Output of a DFT surrogate (not first-principles results).

We ran ML-r²SCAN on HfSiO₄ with a crystalline VN metal gate, with 7 interfacial O atoms per nm² (remark: a learned potential made the glass; this method failed a lab check) and found that its effective work function of the metal on the dielectric is 5.46 eV.
When Al₂O₃ with a Nb₃Si metal gate is calculated with ML-r²SCAN (remark: a learned potential made the glass; this method failed a lab check), the effective work function of the metal on the dielectric is 3.92 eV.
When Ta3Zn on amorphous Al2O3 is calculated with ML-r²SCAN (remark: a learned potential made the glass; this method failed a lab check), the effective work function of the metal on the dielectric is 3.91 eV.
When Al₂O₃ with a Zr₃Au metal gate is calculated with ML-r²SCAN (remark: a learned potential made the glass; this method failed a lab check), the effective work function of the metal on the dielectric is 3.73 eV.
We ran ML-r²SCAN on crystalline OsRu on amorphous Al2O3 with 4.5 O/nm² between them (remark: a learned potential made the glass; this method failed a lab check) and found that its effective work function of the metal on the dielectric is 5.53 eV.
When Al₂O₃ with a largely disordered Zn₃Os metal gate, with 4.5 interfacial O atoms per nm² is calculated with ML-r²SCAN (remark: a learned potential made the glass; this method failed a lab check), the effective work function of the metal on the dielectric is 4.78 eV.
We ran ML-r²SCAN on Al₂O₃ with a Mo₃Mn metal gate, with 2 interfacial O atoms per nm² (remark: a learned potential made the glass; this method failed a lab check) and found that its effective work function of the metal on the dielectric is 4.18 eV.
We ran ML-r²SCAN on Al₂O₃ with a FePd metal gate (remark: a learned potential made the glass; this method failed a lab check) and found that its effective work function of the metal on the dielectric is 4.79 eV.
We ran ML-r²SCAN on InZr on amorphous ZrO2 (remark: a learned potential made the glass; this method failed a lab check) and found that its effective work function of the metal on the dielectric is 3.77 eV.
When HfO₂ with a crystalline TiWC₂ metal gate, with 2 interfacial O atoms per nm² is calculated with ML-r²SCAN (remark: a learned potential made the glass; this method failed a lab check), the effective work function of the metal on the dielectric is 5.13 eV.
We ran ML-r²SCAN on Al₂O₃ with a crystalline TaTiC₂ metal gate (remark: a learned potential made the glass; this method failed a lab check) and found that its effective work function of the metal on the dielectric is 3.95 eV.
When Mo3Pt on amorphous HfSiO4 with 4.5 O/nm² between them is calculated with ML-r²SCAN (remark: a learned potential made the glass; this method failed a lab check), the effective work function of the metal on the dielectric is 4.83 eV.